# Machine-learning estimates for real and hypothetical materials

PtBaI₄ (No. 140)
functional: ML-r²SCAN+U+rVV10
electron effective mass m*: 0.57 m0

Zn3Ti2O7 (Cmc21)
functional: ML-DFT-r2SCAN
electron effective mass m*: 2.57 m0

dashkovaite (magnesium formate dihydrate)
functional: ML-r²SCAN+rVV10
electron effective mass m*: 5.1 m0

Ba2As2O7 (P-1)
functional: ML-DFT-r2SCAN
electron effective mass m*: 0.51 m0

Ti₃MgRa₂O₉ (No. 123), carriers: electrons
functional: ML-HSE06 with spin-orbit coupling where it matters, over all directions
electron effective mass m*: 0.69 m0

Ra3AlVTeO9 (C2/c)
functional: ML-DFT-HSE06
electron effective mass m*: 4.1 m0

W₃SCl₇ (No. 156)
functional: ML-r²SCAN+U+rVV10
electron effective mass m*: 2.23 m0

TlCdKTe (No. 216)
functional: ML-r²SCAN+rVV10
electron effective mass m*: 0.33 m0

RbNdS₂O₈ (No. 11)
functional: ML-DFT-r2SCAN
electron effective mass m*: 4.1 m0

Ba3PtZrS6 (Cc)
functional: ML-DFT-r2SCAN
electron effective mass m*: 1.50 m0

Rb₂ZrP₂O₈ (No. 147)
functional: ML-DFT-r2SCAN
electron effective mass m*: 3.1 m0

TaNbO5 (Cc)
functional: ML-DFT-r2SCAN
electron effective mass m*: 1.33 m0

C₁₂H₁₀F₃N₃O (No. 2)
functional: ML-r²SCAN+rVV10
electron effective mass m*: 6.7 m0

SnMnRb₂Br₆ (No. 225)
functional: ML-r²SCAN+U+rVV10
electron effective mass m*: 0.41 m0

Sc₂ThO₅ (No. 62)
functional: ML-DFT-r2SCAN
electron effective mass m*: 1.56 m0

ScFeSe₃ (No. 42)
functional: ML-r²SCAN+rVV10
electron effective mass m*: 2.40 m0

dipotassium sulfate (No. 70)
functional: ML-DFT-r2SCAN
electron effective mass m*: 0.54 m0

Sr2TiO(AsO4)2 (Cc)
functional: ML-DFT-r2SCAN
electron effective mass m*: 2.76 m0

GaSi₃N₅ (No. 174)
functional: ML-DFT-r2SCAN
electron effective mass m*: 0.48 m0

LuCoLa₃S₇ (No. 173)
functional: ML-DFT-r2SCAN
electron effective mass m*: 9.6 m0

La6Gd4Ti3Si2O25 (Cmc21)
functional: ML-r²SCAN+U
electron effective mass m*: 5.3 m0

TaCsB₂O₆ (No. 31)
functional: ML-DFT-r2SCAN
electron effective mass m*: 0.82 m0

Sn₂Ca₂AsP₃ (No. 5)
functional: ML-r²SCAN+rVV10
electron effective mass m*: 0.38 m0

Mo₆FeY₁₇O₃₆ (No. 1)
functional: ML-r²SCAN+U
electron effective mass m*: 25.5 m0